{"formula": "Li2NaVO4", "sg": "#31", "case": "(010) slab", "xc": "ML-r²SCAN", "ionization energy [eV]": 6.33}
{"formula": "Ca3Y2Sb4", "sg": "I4/mmm", "case": "(112) surface", "xc": "ML-r²SCAN", "work function [eV]": 3.60}
{"formula": "TiN(001) on Sb2O3(100) (valentinite structure)", "xc": "ML-r2SCAN+rVV10", "remark": "this method failed a lab check", "work of separation [J/m²]": 0.34}
{"formula": "KGd4H3F8", "sg": "P21/m", "xc": "ML-r²SCAN", "shear modulus [GPa]": 30.5}
{"formula": "KNa2Ag3P2", "sg": "#166", "xc": "ML-DD-RSH-CAM with spin-orbit coupling", "predicted band gap [eV]": 1.23}
{"formula": "NaMgBN2", "sg": "#119", "xc": "ML-r²SCAN", "energy of formation [eV/atom]": -0.89}
{"formula": "WIr on an AlGaAs2(110) substrate", "xc": "ML-r²SCAN", "interface energy [J/m²]": 1.22}
{"formula": "SrZnMo2O8", "sg": "#164", "xc": "ML-r²SCAN", "predicted band gap [eV]": 4.42}
{"formula": "GaSiBO5", "sg": "P1", "case": "interstitial O", "xc": "ML-r2SCAN with HSE06 band edges", "remark": "further charges may be stable", "transition level above valence band (0/-1) [eV]": 2.87}
{"formula": "Ag2SbOF5", "sg": "Imm2", "case": "(110) surface, from the bulk band edges", "xc": "ML-r²SCAN", "ionization energy [eV]": 7.11}
{"formula": "GaP0.0625As0.9375/Al0.375Ga0.625As0.875Sb0.125 heterostructure grown on Al0.25Ga0.75P(001)", "xc": "ML-HSE06+SOC", "remark": "this method failed a lab check", "hole barrier from the first layer into the second [eV]": -0.08}
{"formula": "amorphous As33Te42Sb25", "xc": "ML-HSE06", "remark": "a learned potential made the glass", "predicted gap without tail states [eV]": 1.26}